ML estimates for real and hypothetical materials:

We ran ML-DFT (r2SCAN) on amorphous silicon scandium oxynitride (Sc/(Si+Sc) = 0.13, N/(N+O) = 0.28) (remark: a learned potential made the glass) and found that its formation energy is -2.40 eV/atom. We ran ML-DFT (r2SCAN) on trigonal Ir3 Ni4 Ti2 in P-3m1, #164 and found that its estimated band gap is 0.00 eV. We ran ML-r²SCAN+U on the (310) surface of CuCrF8 in I4/m and found that its surface energy is 0.16 J/m2. We ran ML-r²SCAN+U on orthorhombic Cu3 Ni1 O6 in Amm2, #38 and found that its estimated band gap is 0.00 eV. We ran ML-r²SCAN+rVV10 on P4/nmm BiOI(001)/C2/m Ga2S3(100) (remark: this method failed a lab check) and found that its work of separation is 0.20 J/m². When Zr2Co in contact with InGaAs2(001) is calculated with ML-DFT (r2SCAN), the interface energy is -0.62 J/m². We ran ML-r²SCAN+rVV10 on amorphous Al0.82B0.18O1.5 (remark: a learned potential made the glass) and found that its formation energy is -3.09 eV/atom. When Pm-3m RuAl(111) on Pnma Li3PO4(100) is calculated with ML-r²SCAN+rVV10 with HSE06 band edges (remark: this method failed a lab check), the electron barrier is 3.55 eV.